Rough figures, taken from calculations and perturbed at random.

With approximate r2SCAN (VASP, on a learned potential's structure, mesh ang: 45), the segregation energy per point defect for the Cu Σ13(510) GB + C_i (site 2) is about -0.91 eV.
With exchange and correlation described by approximate r²SCAN, the segregation energy per point defect for the Mo Σ5(310) GB with a vacancy at its large-volume site is -2.65 eV.
The segregation energy per point defect that approximate r2SCAN (VASP, on a learned potential's structure, cutoff ev: 450, mesh ang: 32, semicore: True) assigns to a (10-12) Ru GB with S solute in interstitial void 2 is about -1.7 eV.
Next is a Σ5(310) grain boundary in Mo with O in hole 1, in a 2-fold cell, where approximate HSE06 (VASP, on a learned potential's structure, coarse mesh) puts the segregation energy per point defect at -2.55 eV.
The approximate r²SCAN data give the segregation energy per point defect for a (21-30) Ru GB with S solute in interstitial void 1 as -3.2 eV.
For the S-doped Cu Σ27(115) grain boundary (open substitutional site, 2× cell), the segregation energy per point defect expected from approximate r2SCAN (Ansatz, on a learned potential's structure, coarse mesh) is -0.74 eV.
